Learned estimates of DFT results for real and hypothetical materials (not calculations).

Calculations on triclinic Er6ScBe6Al30Ru8 in P1 with ML-r²SCAN yield an elastic tensor component C11 of 234 GPa.
With ML-r²SCAN, we obtain for tetragonal Be4ZnSiC4 in P-4m2 a cohesive energy of 5.11 eV/atom.
Calculations on monoclinic LiAlV2O4 (lithium aluminum vanadium oxide) in P2/m with ML-r²SCAN yield a volume of 8.90 Å³/atom.
With ML-r²SCAN, we obtain for monoclinic U-Ir-Cu compound U4IrCu in P21/m an unscreened free-electron (Drude) plasma energy of 2.15 eV.
Calculations on monoclinic BiN2AlO6 in C2/c with ML-r2SCAN shifted to the HSE06 gap yield a η_max of an ideal 0.5 μm thick solar cell (direct transitions only) of 0.1 %.
With ML-r²SCAN, we obtain for trigonal ZrSc2Si6Ge6Ir in P-3m1 an interband part of Im ε(ω) at a photon energy of 3 eV of 20.0.
Calculations on monoclinic SrBS3 in C2/c with ML-r2SCAN+rVV10 yield an estimated minimum direct band gap of 2.59 eV.
Calculations on rhombohedral Mg2Bi2N (magnesium bismuth nitride) in R-3m with ML-r2SCAN+rVV10 yield a cohesive energy of 3.09 eV/atom.
With ML-r²SCAN, we obtain for hexagonal Ag-Zn-Al compound Ag6ZnAl in P-6m2 a luminous transmittance of a 10 nm thick film of 40.6 %.
Calculations on LiScSi2O6 in C2/c with ML-HSE yield an estimated lowest direct bandgap including spin-orbit interaction of 7.17 eV.
Calculations on PrMnCoC2 in I-4m2 with ML-r²SCAN yield a worst-axis ρ_0λ of 21.9 ×10⁻¹⁶ Ω m².
Calculations on tetragonal Sc3V4CrSn2C4 in P4/nmm with ML-r²SCAN yield a plasma frequency along the direction where it is lowest of 0.99 eV.